Estimated by a model fitted to DFT

- SiC (F-43m), I(Si) diffusing via V(Si), q = -2, 3C: estimated r2SCAN migration barrier 4 eV